Machine-learning estimates, not calculations

At the ML-estimated r2SCAN level, P on interstitial sites with charge +1 in wurtzite BeO shows a rate-limiting migration barrier of 1.27 eV.
At the ML-estimated HSE06 level, a N_O substitution paired with tungsten substituting for zirconium in monoclinic ZrO2 in P21/c shows a complex binding energy with E_F at mid-gap of 1.28 eV.